Estimated by a model fitted to DFT

3C-silicon carbide, vacancy-mediated oxygen diffusion on the silicon sublattice, -2 charge state
functional: estimated r²SCAN
migration barrier: 5.98 eV